Surrogate-model predictions

We ran ML-r2SCAN on cubic Os2Mn4C in Fd-3m and found that its interband ε2 (0.5 eV) is 81.

When orthorhombic Au4Cu in Immm is calculated with ML-r2SCAN, the interband ε2 (0.5 eV) is 47.

We ran ML-r2SCAN on tetragonal Zr4SiB in P4/mcc and found that its interband ε2 (0.5 eV) is 67.

We ran ML-r2SCAN on tetragonal In5CrHf in P4/mmm and found that its interband ε2 (0.5 eV) is 47.

When orthorhombic CuLa3 in Pnma is calculated with ML-r2SCAN, the interband ε2 (0.5 eV) is 102.

We ran ML-r²SCAN+rVV10 on monoclinic As3Se4 in C2/m and found that its interband ε2 (0.5 eV) is 18.8.

When V2Pt9Ga in P4/mmm is calculated with ML-r2SCAN, the interband ε2 (0.5 eV) is 52.

When orthorhombic Al2Ir3In in Cmmm is calculated with ML-r2SCAN, the interband ε2 (0.5 eV) is 33.8.

We ran ML-r2SCAN on monoclinic YTa2VC4 in P2/m and found that its interband ε2 (0.5 eV) is 44.7.

We ran ML-r²SCAN+rVV10 on La2ScAg3S2 in I-4m2 and found that its interband ε2 (0.5 eV) is 51.

When monoclinic Mo8Nb2Hf in C2/m is calculated with ML-r2SCAN, the interband ε2 (0.5 eV) is 77.

We ran ML-r2SCAN on orthorhombic Ni8Cu2Co3 in Cmmm and found that its interband ε2 (0.5 eV) is 93.

We ran ML-r2SCAN on monoclinic Pt4NbTc in C2/m and found that its interband ε2 (0.5 eV) is 73.

We ran ML-r2SCAN on LaY2Ga6Cu4 in P-62m and found that its interband ε2 (0.5 eV) is 67.

When tetragonal V6YBa in P4/mmm is calculated with ML-r2SCAN, the interband ε2 (0.5 eV) is 54.

When tetragonal Pt4YLaB4 in P4/mmm is calculated with ML-r2SCAN, the interband ε2 (0.5 eV) is 52.

When Zr4PdC2 in Cmcm is calculated with ML-r2SCAN, the interband ε2 (0.5 eV) is 57.

When rhombohedral GaPt6Y2B in R-3m is calculated with ML-r2SCAN, the interband ε2 (0.5 eV) is 35.6.

We ran ML-r2SCAN on cubic GaMn4Nb in F-43m and found that its interband ε2 (0.5 eV) is 76.

We ran ML-r2SCAN on monoclinic Y2Zn2Ni5As4Pd5 in C2/m and found that its interband ε2 (0.5 eV) is 68.

We ran ML-r2SCAN on tetragonal AlPd6La in P4/mmm and found that its interband ε2 (0.5 eV) is 34.1.

We ran ML-r2SCAN on tetragonal Rh2Ir4Mn6Sc9 in I4/mmm and found that its interband ε2 (0.5 eV) is 63.

We ran ML-r²SCAN+rVV10 on orthorhombic CoNbBP in Pmna and found that its interband ε2 (0.5 eV) is 53.

When Ba5Ge3 in I4/mcm is calculated with ML-r2SCAN, the interband ε2 (0.5 eV) is 9.5.